At the ML-r2SCAN+rVV10 level, RbLu(C2O4)2·4H2O (I41/a) shows an electron effective mass of 8.0 electron masses.